Estimated by a model fitted to DFT

wurtzite AlN, Re_Al-N_i complex by ML-predicted HSE06 (remark: shallow levels aren't counted) -> -2/-3 level, VBM-referenced 5.23 eV
2H-WS2, F atom occupying a S site next to substitutional Re on the W sublattice by ML-predicted HSE06 (remark: shallow levels aren't counted) -> transition level above valence band (+1/0) 0.49 eV